Estimates, from a fitted model

Columns: ML-estimated volume per atom [Å³ per atom]; ML-estimated characteristic Debye temperature [K]; ML-estimated elastic modulus E [GPa]; ML-estimated bulk modulus [GPa]
KP3PbO9, 14.2 330 61 40.6
RbVNiH2O5, 12.4 360 63 44.0
Zr2As2Se8HO2F12, 18.8 190 23 18.2
Ba4Sn3Sb6Se13S6, 29 180 38 26.7
BaMn2P2O8, 12.8 420 100 69
Sr3Sm2B6P2O20, 11.6 490 120 99
BaGdOS2, 23 250 77 65
Cu0.74Fe2.26SnSe4, 22 200 48 39.6
cubic TmFe4Sr3O12 (No. 204), 11.7 500 200 159
Fe2AlO4F, 10.4 610 210 165
rhombohedral Rb0.96Cs0.04YTe2 (No. 166), 37 180 44 29.1
Ca4La3LuO10, 15.2 420 150 113
RbDyZnTe3, 34 160 34 22.4
Mg(BrO3)2·2H2O, 11.7 350 49 30.0
C7Cl6H5LiSb, 16.8 190 12 10.0
BaKF3Pd, 19.4 260 54 43.6